Estimates for ideal, clean interfaces

Within surrogate r²SCAN+rVV10, cubic TiIr3(110) with a cubic TaC(100) overlayer is found to have a work of separation of 3.57 J/m².
orthorhombic Bi2S3(100) with an orthorhombic Pd3B(001) overlayer was studied in surrogate r²SCAN+rVV10 (remark: this method failed a lab check: work of separation), where its work of separation equals 1.02 J/m².
Fm-3m HoN(100) on Fd-3m C(110) was studied in surrogate r²SCAN+rVV10, where its work of separation equals 1.82 J/m².